Estimates, from a fitted model

Columns: ML-estimated band gap [eV]; ML-estimated heat conductivity [W/m·K]; ML-estimated Debye temperature [kelvins]; ML-estimated average volume per atom [Å³]
cerium manganese oxide (Ce₂Mn₂O₇) (Fd3̄m) = 1.73, 4.52, 475, 12.0
Sr2Mn2As2O = 0.87, 2.52, 279, 21
Sr₃CNiO₆ (R3̄c) = 3.51, 1.82, 404, 13.2
Zn2W3O8 = 1.81, 4.80, 415, 11.1
hafnium bismuth chloride (Hf₂BiCl₁₁) = 3.73, 0.68, 151, 29
cesium potassium chloride (Cs₀.₉K₀.₁Cl) = 7.97, 0.65, 165, 36
SrFeB3O7 = 2.66, 4.19, 551, 10.5
SrSi₀.₈Ge₀.₂N₂ = 4.03, 3.59, 465, 13.7
sodium zirconium vanadium oxide (NaZr₂V₃O₁₂) = 2.96, 3.34, 417, 15.0
rubidium europium chloride (RbEuCl₃) = 3.05, 1.08, 181, 33
Sr₃V₂S₄O₁₆ = 2.71, 1.88, 378, 13.3
MgAg₂GeS₄ = 2.73, 0.66, 247, 22
Ca₂NiC₂O₇ = 4.65, 3.19, 529, 11.0
Mn₃Sb₂Br₁₂ = 2.91, 0.65, 138, 31
lithium potassium molybdenum oxide (Li₁.₉K₀.₁Mo₂O₇) = 3.47, 2.02, 343, 13.2
Cu1.92Zn0.98Ge0.1746Cr0.0054Si0.85Se4 = 1.94, 1.90, 270, 21